1. MgSnSb2 [I-42d], (211) surface: ML-r2SCAN+rVV10 surface formation energy 0.64 J/m^2
2. Ba2Fe2O5 [Imma], (110) surface: ML-RPBE Ead of C using RPBE 3.31 eV
3. AlMnTeO6 [C2/c]: ML-r2SCAN+U bulk modulus B 157 GPa
4. CaSnO3 [Pnma], Pm on Ca's site: an ML model of the study of a defect (r2SCAN, against HSE06's band edges, with one trapped carrier's self-interaction removed) (remark: further charges may be stable) defect formation energy at mid-gap under the most favorable growth conditions -1.29 eV
5. Bi16V4Lu3O38 [P1]: ML-DFT-r2SCAN heat of formation -1.92 eV/atom
6. Ba3V2O8(0001) (R-3m)/InSe(0001) (P63/mmc) interface: ML-r2SCAN+rVV10 with HSE06 band edges valence band step from InSe to Ba3V2O8 -0.03 eV
7. MgNi2SnTe2Pt [Cm], (20-1) facet: ML-DFT-r2SCAN WF 4.34 eV
8. ScLaSi [P63mc]: ML-DFT-r2SCAN predicted VBM–CBM gap 0.00 eV